Estimated by a model fitted to DFT

| Crystal | System | Theory | Migration barrier [eV] |
|---|---|---|---|
| monoclinic HfO2 | diffusion of the P(Hf)-V(Hf) complex, -3 charge state | ML-estimated r2SCAN meta-GGA | 4.59 |